Estimated by a model fitted to DFT

Co(0001) on a Sr₂TiO₄(001) substrate / ML-estimated r²SCAN+rVV10 (remark: this method failed a lab check: a work of adhesion's change between two substrates) / interface separation energy: 1.06 J m⁻²
film of cubic TlBr(110) on cubic Lu₂Ti₂O₇(110) / ML-estimated r²SCAN+rVV10 / work of separation per unit area: 0.51 J m⁻²
film of fcc Cu(111) on cubic Co₂MnSi(110) / ML-estimated r²SCAN+rVV10 / work of separation per unit area: 3.46 J m⁻²
film of orthorhombic Ag₃PS₄(100) on tetragonal SnO₂(100) / ML-estimated r²SCAN+rVV10 / work of separation per unit area: 0.43 J m⁻²
film of hexagonal Co(0001) on rock-salt InTe(100) / ML-estimated r²SCAN+rVV10 / work of separation per unit area: 1.84 J m⁻²
film of bcc Ta(100) on monoclinic In₂Ge₂O₇(010) / ML-estimated r²SCAN+rVV10 (remark: this method failed a lab check: work of separation) / work of separation per unit area: 3.11 J m⁻²
film of cubic ScPt₃(100) on cubic Sr₃SnO(100) / ML-estimated r²SCAN+rVV10 / work of separation per unit area: 2.47 J m⁻²
Mg(0001) on a GaN(112̄0) substrate / ML-estimated r²SCAN+rVV10 (remark: this method failed its lab check) / interface separation energy: 1.5 J m⁻²
I4/m Ti4O5(101) on P-3m1 ZrTe2(0001) / ML-estimated r²SCAN+rVV10 / work of separation per unit area: 1.63 J m⁻²
film of CsCl-type TmTl(110) on cuprite Cu₂O(110) / ML-estimated r²SCAN+rVV10 (remark: this method failed a lab check: work of separation) / work of separation per unit area: 3.19 J m⁻²
film of hexagonal Co(101̄0) on bcc W(100) / ML-estimated r²SCAN+rVV10 / work of separation per unit area: 4.73 J m⁻²
I-4 Zr3Te(100) on Pnma Cr3C2(001) / ML-estimated r²SCAN+rVV10 / work of separation per unit area: 3.52 J m⁻²
film of cubic ZrN(100) on tetragonal Zr₂Ni(211) / ML-estimated r²SCAN+rVV10 / work of separation per unit area: 2.99 J m⁻²
film of cubic AlAs(110) on sulvanite-type Cu₃TaTe₄(110) / ML-estimated r²SCAN+rVV10 / work of separation per unit area: 0.72 J m⁻²
film of CsCl-type YbIn(111) on rhombohedral NaScO₂(101̄4) / ML-estimated r²SCAN+rVV10 (remark: this method failed a lab check: work of separation) / work of separation per unit area: 0.79 J m⁻²
film of orthorhombic Hf₃AlN(001) on cubic PbSe(111) / ML-estimated r²SCAN+rVV10 (remark: this method failed a lab check: work of separation) / work of separation per unit area: 1.91 J m⁻²
film of cubic Nb₃Ge(100) on fcc Ni(100) / ML-estimated r²SCAN+rVV10 / work of separation per unit area: 4.08 J m⁻²
film of orthorhombic Te₂SO₇(010) on tetragonal CdZnTe₂(001) [zincblende (100)] / ML-estimated r²SCAN+rVV10 / work of separation per unit area: 0.19 J m⁻²
film of zinc-blende BeTe(111)A on cubic GaAs(111)A / ML-estimated r²SCAN+rVV10 / work of separation per unit area: 1.21 J m⁻²
film of hexagonal TaS₂(0001) on InSe(0001) [P6₃/mmc] / ML-estimated r²SCAN+rVV10 (remark: this method failed a lab check: work of separation) / work of separation per unit area: 0.28 J m⁻²
Ni(001) on a WB(112) substrate / ML-estimated r²SCAN+rVV10 (remark: this method has passed no lab check, and failed one on pairs that react) / interface separation energy: 4.72 J m⁻²
film of hexagonal TaS₂(0001) on CrB-type TaB(111) / ML-estimated r²SCAN+rVV10 / work of separation per unit area: 1.87 J m⁻²
film of orthorhombic MoP₂(010) on tetragonal MgH₂(110) / ML-estimated r²SCAN+rVV10 (remark: this method failed a lab check: work of separation) / work of separation per unit area: 0.94 J m⁻²
film of tetragonal ZrO₂(001) on tetragonal BiOF(001) / ML-estimated r²SCAN+rVV10 / work of separation per unit area: 1.33 J m⁻²
film of fcc Co(100) on rhombohedral In₆WO₁₂(123̄1̄) / ML-estimated r²SCAN+rVV10 (remark: this method failed a lab check: work of separation) / work of separation per unit area: 1.91 J m⁻²
film of pyrite-type CuS₂(110) on cubic KMgF₃(110) / ML-estimated r²SCAN+rVV10 (remark: this method failed a lab check: work of separation) / work of separation per unit area: 0.63 J m⁻²
P63/mmc AlTi4N3(0001) on Pnma NiSi(001) / ML-estimated r²SCAN+rVV10 / work of separation per unit area: 4.46 J m⁻²
Al(001) on a baddeleyite-type HfO₂(1̄11) substrate / ML-estimated r²SCAN+rVV10 (remark: this method failed a lab check: a work of adhesion's change between two substrates) / interface separation energy: 1.19 J m⁻²
Be(0001) on an YF₃(001) substrate / ML-estimated r²SCAN+rVV10 (remark: this method failed a lab check: a work of adhesion's change between two substrates) / interface separation energy: 0.53 J m⁻²
I4/mmm In(101) on Cmcm HfGe2(021) / ML-estimated r²SCAN+rVV10 / work of separation per unit area: 1.16 J m⁻²
film of orthorhombic BaB₂Se₆(001) on tetragonal AlGaAs₂(100) [zincblende (110)] / ML-estimated r²SCAN+rVV10 / work of separation per unit area: 0.31 J m⁻²
P42/mnm IrO2(110) on Pnma FeB(110) / ML-estimated r²SCAN+rVV10 / work of separation per unit area: 3.26 J m⁻²